Estimates, from a fitted model

Here we consider LiZrTe2, which has an ML-estimated elastic modulus E of 67 GPa.
Under ambient conditions, Hf$_5$Ga$_{1.42}$Si$_{1.58}$ (P6$_3$/mcm) has an ML-estimated Youngs modulus of 222 GPa.
% LaNb: ML-estimated Young's modulus = 55 GPa
ML-estimated Young's modulus of Zr$_{0.8}$Hf$_{0.2}$N$_{0.935}$ at 300 K: 390 GPa
LiPSe2O7 -> ML-estimated tensile modulus: 76 GPa